formula, space group, system, method, result
orthorhombic BaSrMgS3, Pnma, -, ML-r2SCAN, direction-averaged phonon thermal conductivity of the isotopically pure crystal at 300 K from the Boltzmann transport equation with r2SCAN 2.2 W m-1 K-1
monoclinic MgAlO3, C2/m, -, ML-r2SCAN, direction-averaged phonon thermal conductivity of the isotopically pure crystal at 300 K from the Boltzmann transport equation with r2SCAN 26 W m-1 K-1
Rb2K2ZrPo4, P21/c, -, ML-r2SCAN, direction-averaged phonon thermal conductivity of the isotopically pure crystal at 300 K from the Boltzmann transport equation with r2SCAN 0.25 W m-1 K-1
monoclinic C10H14O4, C2, -, ML-r2SCAN, direction-averaged phonon thermal conductivity of the isotopically pure crystal at 300 K from the Boltzmann transport equation with r2SCAN 1.8 W m-1 K-1
tetragonal Mg4BeAl4Cu2S12, I-42m, T = 300 K, ML-r2SCAN+rVV10, isotope-pure lattice thermal conductivity (LTC) 6 W m-1 K-1
cubic Zn4B6O12S, I-43m, -, ML-r2SCAN, direction-averaged phonon thermal conductivity of the isotopically pure crystal at 300 K from the Boltzmann transport equation with r2SCAN 25 W m-1 K-1
Cd5OS4, I-4m2, -, ML-r2SCAN+rVV10, direction-averaged phonon thermal conductivity of the isotopically pure crystal at 300 K from the Boltzmann transport equation with r2SCAN 6 W m-1 K-1
LiScS2, P3m1, temperature: 300, ML-r2SCAN, direction-averaged phonon thermal conductivity of the isotopically pure crystal at 300 K from the Boltzmann transport equation with r2SCAN 11 W m-1 K-1
LiRaP, Pnma, temperature: 300, ML-r2SCAN+rVV10, direction-averaged phonon thermal conductivity of the isotopically pure crystal at 300 K from the Boltzmann transport equation with r2SCAN 1.8 W m-1 K-1
monoclinic ScTa3O9, C2/c, -, ML-r2SCAN, direction-averaged phonon thermal conductivity of the isotopically pure crystal at 300 K from the Boltzmann transport equation with r2SCAN 2.8 W m-1 K-1
LuFe3CoAs12, R-3, -, ML-r2SCAN, direction-averaged phonon thermal conductivity of the isotopically pure crystal at 300 K from the Boltzmann transport equation with r2SCAN 2.2 W m-1 K-1
rhombohedral Sr7Ta(BO3)6, R-3, T = 300 K, ML-r2SCAN, isotope-pure lattice thermal conductivity (LTC) 1.1 W m-1 K-1
monoclinic CdZnP4, Cc, T = 300 K, ML-r2SCAN+rVV10, isotope-pure lattice thermal conductivity (LTC) 9 W m-1 K-1
Ba4ZrTe6, R-3c, at 300 K, ML-r2SCAN+rVV10, isotope-pure lattice thermal conductivity (LTC) 0.8 W m-1 K-1
monoclinic MoSe3, P21, temperature: 300, ML-r2SCAN+rVV10, direction-averaged phonon thermal conductivity of the isotopically pure crystal at 300 K from the Boltzmann transport equation with r2SCAN 6 W m-1 K-1
AlGaSb2Te8, P1, at 300 K, ML-r2SCAN+rVV10, isotope-pure lattice thermal conductivity (LTC) 0.9 W m-1 K-1